# A fitted model's guesses for real and hypothetical materials (not first-principles results)

* Ag6AuIn2 (P42/mnm, #136): ML-DFT (r2SCAN) states at Fermi level 0.271 per eV per atom
* Nb10Ge6S (P-31m, #162): ML-DFT (r2SCAN) states at Fermi level 0.534 per eV per atom
* TiCoB (Cmcm, #63): ML-DFT (r2SCAN) states at Fermi level 0.382 per eV per atom
* BaPdCuGa5 (Imm2, #44): ML-DFT (r2SCAN) states at Fermi level 0.306 per eV per atom
* AuTi4Se8 (C2/m, #12): ML-DFT (r2SCAN) states at Fermi level 0.454 per eV per atom
* CoPt2Sb4 (P-3m1, #164): ML-r²SCAN+rVV10 states at Fermi level 0.364 per eV per atom
* Ta12Re3Sn4Ge2 (P-1): ML-DFT (r2SCAN) states at Fermi level 0.473 per eV per atom
* Na2Pt2Ge (P-3m1, #164): ML-DFT (r2SCAN) states at Fermi level 0.403 per eV per atom
* Ba3Ca2LaGa9 (I-42d, #122): ML-DFT (r2SCAN) states at Fermi level 0.401 per eV per atom
* Ta3CN2 (Immm, #71): ML-DFT (r2SCAN) states at Fermi level 0.332 per eV per atom
* Ag2AuY2 (P-1, #2): ML-DFT (r2SCAN) states at Fermi level 0.63 per eV per atom
* V20Zn3Ni24Ir (P-1, #2): ML-DFT (r2SCAN) states at Fermi level 0.80 per eV per atom